Values estimated by a neural network (not first-principles results).

compound; space group; theory; conduction-band effective mass [m0]
Co2O6PaRb2; P21/m; ML-r²SCAN+U; 12.5
AlBe2N4V; Pnma; ML-HSE06 with spin-orbit coupling where it matters, over all directions; 1.40
CsO2SeSn; P-1; ML-r²SCAN+rVV10; 0.75
CrO8RbS2; P-3; ML-r²SCAN+U; 16.1
CeLi2N2; P-3m1; ML-DFT (r2SCAN); 14.7
Cl4F2PuTl2; C2/m; ML-r²SCAN+rVV10; 22.2
Br10Co3F5Li5Ni2; P63/mmc; ML-r²SCAN+U+rVV10; 21.2
BaCuHoS3; Cmcm; ML-DFT (r2SCAN); 0.58
As3PSn3; I213; ML-DFT (r2SCAN); 0.131
ZrP2Se6; P42/m; ML-DFT (r2SCAN); 0.86
Rb4InI5; I4; ML-r²SCAN+rVV10; 0.64
Mg7Ge9O24; P1; ML-DFT (r2SCAN); 1.18
Cr2O11Ru2; R32; ML-r²SCAN+U; 3.4
As4O13Tc2; P21/c; ML-r²SCAN+U; 14.6
BrCl6LuRb2; Fm-3m; ML-r²SCAN+rVV10; 1.06
O8ReY3; P21/c; ML-DFT (r2SCAN); 3.2